ML estimates:

amorphous Cu68Si32 oxide was studied in ML-r2SCAN+rVV10 (remark: a learned potential made the glass), where its formation energy equals -1.9 eV/atom.